Approximate values from a learned model

ML-DFT (r2SCAN) run on Li2Ti5Ni3B15 (Cmcm), (130) surface finished: E_vac − EF = 4.33 eV